| Compound | Space group | Functional | Interband ε_2 at 0.5 eV |
|---|---|---|---|
| trigonal strontium rhodium silver arsenide (SrRh₂AgAs₂) | P3̄m1 | ML-r2SCAN | 32 |
| trigonal copper silicide (Cu₂Si₃) | P3̄m1 | ML-r2SCAN | 34 |
| monoclinic Zn₆MgGa₅ intermetallic | C2/m | ML-r2SCAN | 115 |
| orthorhombic MgAgAu intermetallic | Imm2 | ML-r2SCAN | 53 |
| Y2ZnIr2 | Immm | ML-r2SCAN | 43 |
| monoclinic Sb₂₀RuPt₁₅Se₇ | P2₁/m | ML-r2SCAN+rVV10 | 23 |
| Y3S2Sn4 | Cm | ML-r2SCAN | 43 |
| monoclinic zirconium sodium germanide (Zr₃Na₄Ge₂) | C2/m | ML-r2SCAN | 31 |
| rhombohedral erbium cobalt silicide (Er₃Co₃Si₂) | R3m | ML-r2SCAN | 49 |
| orthorhombic HfAsSb | Pnma | ML-r2SCAN | 38 |
| monoclinic platinum rhodium selenide (PtRhSe₄) | P2/m | ML-r2SCAN+rVV10 | 18 |
| tetragonal La₂Pd₃AgSn₄ intermetallic | P4̄m2 | ML-r2SCAN | 47 |
| orthorhombic cerium copper silicide (CeCu₂Si) | Cmcm | ML-r2SCAN | 55 |
| cubic TaV₁₈Ga₃Sn₂ intermetallic | Pm3̄ | ML-r2SCAN | 96 |
| rhombohedral Hf₂Rh₂Sn intermetallic | R3̄m | ML-r2SCAN | 29 |
| hexagonal Lu₂V₃InPb₃ intermetallic | P6₃/mmc | ML-r2SCAN | 34 |
| Sr2Au3Al4Ge | P-4m2 | ML-r2SCAN | 84 |
| Sr3Y6Mg3Fe4Co2 | P-3m1 | ML-r2SCAN | 62 |
| orthorhombic Mg₅Pt₆Ti intermetallic | Cmmm | ML-r2SCAN | 57 |
| orthorhombic GdCu₂ intermetallic | Imma | ML-r2SCAN | 83 |
| rhombohedral Mg₃Cu₈Zn intermetallic | R3m | ML-r2SCAN | 112 |
| Nb4SiN2S | P-6m2 | ML-r2SCAN | 64 |
| monoclinic Sn₃Zr₂ intermetallic | C2/c | ML-r2SCAN | 65 |
| tetragonal La₅Y₂₄Mg₇Sc intermetallic | P4/mmm | ML-r2SCAN | 73 |